# Values estimated by a neural network for materials that may not exist (not calculations)

| crystal | functional | specific interfacial energy [J/m^2] |
|---|---|---|
| interface between PtTe and Ge(111) | ML-r2SCAN | 0.20 |